Estimates from a network trained on simulations for materials that may not exist (not calculations)

Within ML-r2SCAN, monoclinic Sc₃PtPd (No. 11) is found to have an Im ε_inter at ħω = 0.75 eV of 47.4.
Within ML-r2SCAN, rhombohedral Sc₉TeSe₄S₂O₂ (No. 160) is found to have an Im ε_inter at ħω = 0.75 eV of 30.6.
orthorhombic Ba₄MgInSn₂ (No. 20) was studied in ML-r2SCAN, where its Im ε_inter at ħω = 0.75 eV equals 16.5.
Within ML-r2SCAN, trigonal Y₂Pd₃PtIn₂ (No. 156) is found to have an Im ε_inter at ħω = 0.75 eV of 45.2.
Within ML-r2SCAN, tetragonal TaZn₅Ga₄ (No. 123) is found to have an Im ε_inter at ħω = 0.75 eV of 64.
Y2PtCo4B4 (Fmmm) was studied in ML-r2SCAN, where its Im ε_inter at ħω = 0.75 eV equals 33.9.
Within ML-r²SCAN+rVV10, La4GeSc2Te (I-4m2) is found to have an Im ε_inter at ħω = 0.75 eV of 47.4.
tetragonal NbIr₅Zn₄ (No. 123) was studied in ML-r2SCAN, where its Im ε_inter at ħω = 0.75 eV equals 36.6.
hexagonal LaMgZn (No. 189) was studied in ML-r2SCAN, where its Im ε_inter at ħω = 0.75 eV equals 50.3.
tetragonal Sc₅Al₄Si₆Ir₅ (No. 129) was studied in ML-r2SCAN, where its Im ε_inter at ħω = 0.75 eV equals 25.9.
Within ML-r2SCAN, monoclinic Ba₂Hf₂AlAg₈W₉ (No. 3) is found to have an Im ε_inter at ħω = 0.75 eV of 38.3.
Within ML-r2SCAN, tetragonal Ca₅Mn₄Ge (No. 123) is found to have an Im ε_inter at ħω = 0.75 eV of 33.1.
Within ML-r2SCAN, tetragonal Y₆Si₂Ge₃Ir (No. 119) is found to have an Im ε_inter at ħω = 0.75 eV of 31.0.
cubic HfNiZnAl (No. 216) was studied in ML-r2SCAN, where its Im ε_inter at ħω = 0.75 eV equals 3.26.
Within ML-r2SCAN, Ga4RuZn3 (I4/mmm) is found to have an Im ε_inter at ħω = 0.75 eV of 38.1.
Within ML-r2SCAN, ScIrAgAl (F-43m) is found to have an Im ε_inter at ħω = 0.75 eV of 41.3.
Within ML-r²SCAN+U, cubic Ba₂CuFeO₆ (No. 225) is found to have an Im ε_inter at ħω = 0.75 eV of 12.2.
Within ML-r2SCAN, Mn4Zn4FeNi7P4 (Cmme) is found to have an Im ε_inter at ħω = 0.75 eV of 42.0.
Within ML-r²SCAN+rVV10, monoclinic Ta₃NbCo₂AgSe₆ (No. 12) is found to have an Im ε_inter at ħω = 0.75 eV of 12.1.
Hf2RhIr (Cmcm) was studied in ML-r2SCAN, where its Im ε_inter at ħω = 0.75 eV equals 37.4.
tetragonal Y₁₆PtSi₁₁ (No. 81) was studied in ML-r2SCAN, where its Im ε_inter at ħω = 0.75 eV equals 30.3.
Within ML-r2SCAN, La10Pt5Rh6Au4 (P1) is found to have an Im ε_inter at ħω = 0.75 eV of 41.7.
monoclinic LaY₇Ni₂N₇O₂ (No. 12) was studied in ML-r2SCAN, where its Im ε_inter at ħω = 0.75 eV equals 7.3.
Within ML-r2SCAN, Cu4Al (P213) is found to have an Im ε_inter at ħω = 0.75 eV of 73.
Within ML-r²SCAN+U, quadruple perovskite NaCu₃Ru₄O₁₂ is found to have an Im ε_inter at ħω = 0.75 eV of 8.2.
La3Au2Sc3 (P-62m) was studied in ML-r2SCAN, where its Im ε_inter at ħω = 0.75 eV equals 55.
Within ML-r2SCAN, tetragonal NbCoTiZn (No. 123) is found to have an Im ε_inter at ħω = 0.75 eV of 45.7.
Within ML-r2SCAN, PdAs2Cu (R-3m) is found to have an Im ε_inter at ħω = 0.75 eV of 54.
RhPdIr (I4mm) was studied in ML-r2SCAN, where its Im ε_inter at ħω = 0.75 eV equals 131.
Within ML-r2SCAN, triclinic Nb₆CoRu₁₂Pt₁₄S₂₁ (No. 1) is found to have an Im ε_inter at ħω = 0.75 eV of 20.3.
tetragonal Ti₆InGa₂ (No. 136) was studied in ML-r2SCAN, where its Im ε_inter at ħω = 0.75 eV equals 44.0.
Within ML-r2SCAN, hexagonal AgAs (No. 187) is found to have an Im ε_inter at ħω = 0.75 eV of 16.9.